Q: What does ML-r2SCAN give for the (102) surface plane of Be$_3$WN$_4$ in P2$_1$2$_1$2?
A: The IP is 5.89 eV.